Properties predicted by machine learning for real and hypothetical materials (not first-principles results)

Compound & Functional & Remark & Predicted optical gap E_opt from Tauc extrapolation [eV] \\
\hline
Zr₂₅.₄B₁₄.₃O₃₆.₂N₂₄.₁ glass & ML-r2SCAN with HSE06's shift & a learned potential made the glass; this method failed a lab check & 3.47 \\
Si₂₄La₅.₈Ti₄.₅O₆₅.₇ glass & ML-r2SCAN with HSE06's shift & a learned potential made the glass; this method failed a lab check & 4.77 \\
amorphous Si55Ba45 oxynitride with 11% N & ML-r2SCAN with HSE06's shift & a learned potential made the glass; this method failed a lab check & 5.12 \\
Hf₂₉.₈Ga₁₃.₄O₁₁.₄N₄₅.₅ glass & ML-r2SCAN with HSE06's shift & a learned potential made the glass; this method failed a lab check & 2.92 \\
Si₂₇.₈Al₂.₈B₂.₄Mg₁.₇O₆₅.₂ glass & ML-r2SCAN with HSE06's shift & a learned potential made the glass; this method failed a lab check & 7.34 \\
germanium-arsenic-tellurium glass (23 at.% Ge, 35 at.% As and 42 at.% Te) & ML-r2SCAN with HSE06's shift & a learned potential made the glass; this method failed a lab check & 0.64 \\
amorphous Ga98Hf2 oxynitride with 8% N & ML-r2SCAN with HSE06's shift & a learned potential made the glass; this method failed a lab check & 3.26 \\
Ti₂₀.₃La₁₃.₅Si₁.₈O₆₄.₄ glass & ML-r2SCAN with HSE06's shift & a learned potential made the glass; this method failed a lab check & 4.40 \\
Ta₂₄Pb₅.₄Sr₂.₆O₆₈ glass & ML-r2SCAN with HSE06's shift & a learned potential made the glass; this method failed a lab check & 4.41 \\
Al₁₈.₆Ti₉.₅Sr₇.₅La₄O₆₀.₄ glass & ML-r2SCAN with HSE06's shift & a learned potential made the glass; this method failed a lab check & 4.75 \\
Si₂₄.₂B₁₀.₈Al₂.₂O₅₂.₈N₁₀.₁ glass & ML-r2SCAN with HSE06's shift & a learned potential made the glass; this method failed a lab check & 6.03 \\
amorphous Si40Sr28B23Y9 oxide & ML-r2SCAN with HSE06's shift & a learned potential made the glass; this method failed a lab check & 6.45 \\
amorphous Ta50Sb42N8 oxide & ML-r2SCAN with HSE06's shift & a learned potential made the glass; this method failed a lab check & 4.20 \\
amorphous Sb42Ge5Se53 & ML-r2SCAN with HSE06's shift & a learned potential made the glass; this method failed a lab check & 1.05 \\
amorphous Ca65Ta27Pd8 oxide & ML-r2SCAN with HSE06's shift & a learned potential made the glass; this method failed a lab check & 4.40 \\
La₄₃.₇O₃₇.₇N₁₈.₆ glass & ML-r2SCAN with HSE06's shift & a learned potential made the glass; this method failed a lab check & 2.78 \\